Estimated by a model fitted to DFT

ML-predicted HSE06 predicts that the N-on-O substitution next to Na at a site normally held by Al in α-Al2O3 has a binding energy (positive if they attract) (N_O(+1) + Na_Al(0) → N_O–Na_Al(+1)) of 3.42 eV.
ML-predicted HSE06 predicts that the Cd-on-Ge substitution immediately neighbouring Al at a site normally held by Ge in quartz-type GeO2 has a binding energy, neutral complex from neutral partners of 1.09 eV.
ML-predicted HSE06 gives a nearest-neighbor pair of a carbon atom at an interstitial site and a carbon atom at an interstitial site in 2H-WSe2 [P63/mmc] a binding energy in the neutral charge state of 2.88 eV.
estimated HSE06 predicts that an interstitial K atom adjacent to a single Mn interstitial in diamond has a neutral complex dissociation energy of 2.5 eV.
surrogate HSE06 gives a Sc_Zn substitution next to silicon replacing an indium atom in InGaZnO4 [P2/m] (an ordered alloy) a neutral binding energy of -0.11 eV.
estimated HSE06 gives the Sr_Sn-Mn_i pair in rutile SnO2 (remark: shallow levels aren't counted) a thermodynamic charge transition level (+1/0) from the valence band of 2.16 eV.
ML-estimated HSE06 predicts that Sr at a site normally held by Mo and W on the Mo sublattice on neighbouring sites in bulk 2H-MoS2 has a binding energy for Sr_Mo(-1) + W_Mo(0) → Sr_Mo–W_Mo(-1) of 0.11 eV.
surrogate HSE06 predicts that Sr on Zr's site next to interstitial Cu in monoclinic ZrO2 (remark: shallow levels aren't counted) has a -1/-3 level, VBM-referenced of 4.89 eV.
ML-predicted HSE06 gives a nearest-neighbor pair of a Mg atom occupying an O site and C substituting for O in rock-salt MgO (remark: shallow levels aren't counted) a position of the +4/+3 level above the VBM of 2.01 eV.
ML-HSE06 gives one C atom in place of a host Hf atom adjacent to the As-on-O substitution in Hf0.5Zr0.5O2 in hafnia's polar orthorhombic form, with Hf and Zr in alternate (001) planes a fixed-charge binding energy (q = -5) of 1.15 eV.
estimated HSE06 gives B at a site normally held by Ti directly beside a single Sb atom replacing Ti in anatase TiO2 a fixed-charge binding energy (q = +2) of 0.24 eV.
ML-estimated HSE06 gives the O interstitial next to the Cl_i defect in cubic Y2O3 (remark: shallow levels aren't counted) a distance of the -2/-3 level below the conduction band of 2.49 eV.
surrogate HSE06 predicts that Ta in interstitial configuration in charge state +3 in hafnon, HfSiO4 has a migration energy of 0.65 eV.
estimated HSE06 predicts that one P atom in place of a host O atom and substitutional Ca on the Ga site on neighbouring sites in β-Ga2O3 has a binding energy of the neutral pair of 2.07 eV.
estimated r2SCAN gives W on interstitial sites with charge +6 in GaN (wurtzite) a migration barrier of 2.07 eV.
ML-HSE06 gives the C_i-Cu_i pair in Si2N2O [Cmc21] a neutral-state association energy of 2.97 eV.
estimated HSE06 gives substitutional N on the Si sublattice diffusing with a Si vacancy in charge state 0 in SiC (3C) a diffusion barrier of 6.72 eV.
ML-HSE06 gives the Na_i-Na_i pair in α-quartz SiO2 [P3221] (remark: shallow levels aren't counted) a transition level above valence band (+2/0) of 5.13 eV.
estimated HSE06 gives Cl occupying one Si site with Ge occupying one Si site as its nearest neighbour in Si-I a binding energy (positive if they attract) (Fermi level at the conduction band's bottom) of 0.28 eV.
estimated HSE06 predicts that the nearest-neighbour configuration of a single Na atom replacing Sr and one Sn atom in place of a host Sr atom in tetragonal SrTiO3 (remark: shallow levels aren't counted) has a +1/-1 ionization level above the VBM of 2.66 eV.
ML-HSE06 predicts that the Zn_Al substitutional defect as a nearest neighbour of C occupying one Al site in rhombohedral LaAlO3 has a fixed-charge binding energy (q = +4) of 0.13 eV.
ML-predicted HSE06 predicts that P on N's site next to interstitial Na in wurtzite AlN has a binding energy when E_F lies at mid-gap of 0.19 eV.
surrogate r2SCAN predicts that Zr migration by the vacancy mechanism in GaSb [F-43m] (zinc-blende, on Ga's site, paired with a vacancy of Ga, charge 0) has an energy barrier for diffusion (excluding formation) of 1.79 eV.
estimated r2SCAN gives the +1 state of interstitial Cr in BAs (zinc-blende) a migration enthalpy of 2.12 eV.
surrogate HSE06 predicts that Ga substituting for Zn next to a Zn_i interstitial in wurtzite ZnO (remark: shallow levels aren't counted) has a thermodynamic +3/+1 level above the valence band of 2.27 eV.
ML-r2SCAN predicts that diffusing Be interstitials [0] in WS2 [P63/mmc] (bulk 2H) has a migration enthalpy of 0.84 eV.
ML-estimated r2SCAN predicts that I_O + V_O complex with charge +3 in La2O3 (hexagonal) has a diffusion barrier of 1.95 eV.
ML-r2SCAN predicts that interstitially diffusing Cu with charge 0 in CaF2 (fluorite-type) has an activation energy for migration of 1.17 eV.
surrogate HSE06 predicts that C at a N site next to Ca in place of one B atom in h-BN (remark: shallow levels aren't counted) has a thermodynamic charge transition level (-1/-2) from the valence band of 4.21 eV.
estimated HSE06 gives the nearest-neighbour pair of a vacancy left by a missing Zr atom and one B atom in place of a host Zr atom in zircon, ZrSiO4 a binding energy of the pair in charge state -1 of 1.15 eV.
ML-estimated HSE06 predicts that the N_Ge-Na_i pair in diamond-cubic Ge [Fd-3m] has a fixed-charge binding energy (q = 0) of 0.91 eV.
estimated HSE06 predicts that the B_Ge-Zn_Si pair in SiGe, ordered as zinc blende (the real alloy is random) has a binding energy at E_F = mid-gap of -0.44 eV.